Rough figures, taken from calculations and perturbed at random.

The approximate r2SCAN meta-GGA number for the GB segregation energy at the energetically preferred site of the Ta host with Rh solute at T = 400 K is -0.4 eV.
In the case of Se in Cu at 800 K, the GB segregation energy at the energetically preferred site from approximate r2SCAN meta-GGA is about -0.90 eV.
Within the approximate r2SCAN meta-GGA approximation, the GB segregation energy at the energetically preferred site for the W host with In solute at T = 750 K takes the value about -1.43 eV.
With approximate r2SCAN meta-GGA, the GB segregation energy at the energetically preferred site for W in Al at 500 K is about -0.45 eV.
Going by approximate r2SCAN meta-GGA, the GB segregation energy at the energetically preferred site for the Ru host with Cr solute at T = 450 K should be -0.3 eV.
The table lists the approximate r2SCAN meta-GGA GB segregation energy at the energetically preferred site for Co in Ni at 400 K as -0.24 eV.
Property: GB segregation energy at the energetically preferred site; system: the Cu host with Cl solute at T = 650 K; approximate r2SCAN meta-GGA value: -1.4 eV.
If you need the GB segregation energy at the energetically preferred site for the Al host with Li solute at T = 800 K, approximate r2SCAN meta-GGA gives about -0.4 eV.
Property: GB segregation energy at the energetically preferred site; system: the W host with K solute at T = 700 K; approximate r2SCAN meta-GGA value: -3.4 eV.
The approximate r2SCAN meta-GGA number for the GB segregation energy at the energetically preferred site of vanadium in Ir at 850 K is about -0.37 eV.
For the Ti host with Cu solute at T = 450 K, the GB segregation energy at the energetically preferred site expected from approximate r2SCAN meta-GGA is -0.19 eV.
Using approximate r2SCAN meta-GGA, we find that the GB segregation energy at the energetically preferred site for Zr in Rh at 550 K is about -0.82 eV.
In this work, the GB segregation energy at the energetically preferred site for the Ni host with Sr solute at T = 700 K at the approximate r2SCAN meta-GGA level is about -2.4 eV.
